Ti₅Ge₃ on aluminum arsenide (001) by ML-r2SCAN => interface energy per unit area 0.74 J/m^2
NbRh₃ on 6H-SiC(0001̄) by ML-r2SCAN => interface energy per unit area 0.84 J/m^2
VPt₃ on H-terminated diamond(110) by ML-r2SCAN => interface energy per unit area 0.95 J/m^2
dititanium nitride on zinc oxide (0001̄) by ML-r2SCAN => interface energy per unit area -2.71 J/m^2
Lu₃Si₅ on AlGaAs₂(110) by ML-r2SCAN => interface energy per unit area 0.08 J/m^2
YIr on AlGaN₂(0001̄) by ML-r2SCAN => interface energy per unit area 1.01 J/m^2
RhIn on GaSb(001) by ML-r2SCAN => interface energy per unit area 0.54 J/m^2
HfSi on InAlAs2(001) by ML-r2SCAN => interface energy per unit area 0.87 J/m^2
Lu3Si5 on CdZnTe2(001) by ML-r2SCAN => interface energy per unit area 0.08 J/m^2
scandium arsenide on silicon(111) by ML-r2SCAN => interface energy per unit area 0.85 J/m^2
zirconium monosilicide on gallium nitride (0001) by ML-r2SCAN => interface energy per unit area 0.70 J/m^2
niobium diboride on cadmium telluride (001) by ML-r2SCAN => interface energy per unit area 1.25 J/m^2
europium disilicide on CdZnTe₂(001) by ML-r2SCAN => interface energy per unit area -0.46 J/m^2
Be5Au on N-terminated diamond(001) by ML-r2SCAN => interface energy per unit area 1.18 J/m^2
Hf5Ga3 on AlN(10-10) by ML-r2SCAN => interface energy per unit area 1.75 J/m^2
PtCoO₂ on silicon(111), with segregated Mg by ML-r2SCAN => interface energy per unit area -4.62 J/m^2